Estimated by a model fitted to DFT

## crystalline InGaZnO4, with Ga and Zn ordered in rows, nearest-neighbour configuration of the Lu_Zn substitutional defect and the V_Ga defect
ML-predicted HSE06 results
energy released by the reaction Lu_Zn(+1) + v_Ga(-3) → Lu_Zn–v_Ga(-2): 1.4 eV

## diamond cubic Si (Fd-3m), interstitial F and one Ni atom in an interstitial position side by side
ML-HSE06 results
binding energy (attraction positive) for F_i(-1) + Ni_i(0) → F_i–Ni_i(-1): 0.36 eV

## HfO2 (Pca21), Be on Hf's site next to N on O's site
ML-HSE06 results
binding energy (positive if they attract) (Fermi level at the conduction band's bottom): -0.46 eV

## monoclinic Ga2O3, first-neighbour pair formed by the Ga vacancy and the Li_Ga substitutional defect
ML-predicted HSE06 results
binding energy in the neutral charge state: 1.56 eV

## α-quartz SiO2, complex of substitutional Ge on the Si sublattice and interstitial Cu
surrogate HSE06 results
binding energy with pair and constituents neutral: 1.27 eV

## monoclinic ZrO2, Sc on Zr's site next to interstitial N
surrogate HSE06 results
binding energy (positive if they attract) (between neutral defects): 2.48 eV

## α-Al2O3, nearest-neighbor pair of a Fe_i interstitial and substitutional Cl on the O sublattice
ML-estimated HSE06 results
binding energy (positive if they attract) (Cl_O(-1) + Fe_i(0) → Cl_O–Fe_i(-1)): 0.78 eV

## rutile SnO2 (P42/mnm), interstitial Co atom paired with one Co atom in an interstitial position at nearest-neighbour distance
surrogate HSE06 results
complex binding energy for total charge +3: -0.58 eV

## 4H-SiC, Sc on Si's site next to interstitial Na
estimated HSE06 results
binding energy when E_F lies at the conduction band's bottom: 0.8 eV

## bixbyite In2O3, beryllium atom occupying an indium site next to an oxygen atom at an interstitial site
ML-estimated HSE06 results
binding energy associated with Be_In(0) + O_i(+1) → Be_In–O_i(+1): 1.77 eV

## anatase TiO2, nearest-neighbor pair of an extra, interstitial Na atom and Ge in place of one Ti atom
ML-predicted HSE06 results
energy released by the reaction Ge_Ti(0) + Na_i(+1) → Ge_Ti–Na_i(+1): 0.11 eV

## wurtzite GaN (P63mc), titanium atom occupying a gallium site beside indium substituting for gallium
surrogate HSE06 results
association energy for In_Ga(0) + Ti_Ga(0) → In_Ga–Ti_Ga(0): 0.05 eV

## wurtzite ZnO (P63mc), silver substituting for zinc next to a Mn_Zn substitution
surrogate HSE06 results
complex binding energy with E_F at the conduction band's bottom: 0.14 eV

## bulk 2H-MoS2, O at a site normally held by S in the first coordination shell of the N interstitial
surrogate HSE06 results
binding energy of the complex formed via O_S(0) + N_i(+1) → O_S–N_i(+1): 0.61 eV

## CuAu-I ordered InGaAs2 (P-4m2), complex of carbon replacing an arsenic atom and substitutional carbon on the arsenic sublattice, an ordered alloy
estimated HSE06 results
binding energy when E_F lies at mid-gap: -0.48 eV

## beta-Si3N4, first-neighbour pair formed by an interstitial Li atom and a single Ge atom replacing Si
ML-HSE06 results
defect-pair binding energy for Ge_Si(-2) + Li_i(-1) → Ge_Si–Li_i(-3): 0.11 eV

## hexagonal La2O3, interstitial Fe next to C on the La sublattice
ML-HSE06 results
fixed-charge binding energy (q = +5): 1.12 eV

## Cu2O (Pn-3m), La on Cu's site next to Mo on Cu's site
estimated HSE06 results
fixed-charge binding energy for La_Cu(+1) + Mo_Cu(+1) → La_Cu–Mo_Cu(+2): 0 eV

## SiGe, ordered as zinc blende (the real alloy is random), Ba on Ge's site next to a vacancy of Si
ML-HSE06 results
equilibrium binding energy at the conduction band's bottom: 2.33 eV

## fluorite CaF2, substitutional N on the F site directly beside an extra F atom between lattice sites
estimated HSE06 results
energy lowering upon pairing, N_F(-2) + F_i(-1) → N_F–F_i(-3): -0.66 eV

## zinc-blende ZnSe (F-43m), Be_Zn-Zr_Zn complex
estimated HSE06 results
neutral complex dissociation energy: 0.16 eV

## fluorite CeO2, nearest-neighbour pair of F at a site normally held by O and substitutional Zr on the Ce site
estimated HSE06 results
energy lowering upon pairing, F_O(+1) + Zr_Ce(0) → F_O–Zr_Ce(+1): 0.21 eV

## wurtzite AlN, nearest-neighbor pair of a Be interstitial and C on the N site
ML-predicted HSE06 results
association energy for C_N(-1) + Be_i(0) → C_N–Be_i(-1): 0.35 eV

## HfZrO4 (Pc), Ga on Zr's site next to Mn on Zr's site, an ordered alloy
ML-estimated HSE06 results
binding energy at E_F = the host's own trapped hole's level: 0.17 eV

## zinc-blende indium phosphide, interstitial vanadium atom adjacent to a native P interstitial
ML-predicted HSE06 hybrid DFT results
pair binding energy (> 0 is attractive) for Fermi energy at the conduction band edge: 1.55 eV

## C (Fd-3m), single Te atom replacing C adjacent to a single Cu interstitial
ML-estimated HSE06 results
binding energy of the +3 complex: -2.01 eV

## Si2N2O (Cmc21), P on Si's site next to Re on Si's site
surrogate HSE06 results
fixed-charge binding energy (q = -3): 0.16 eV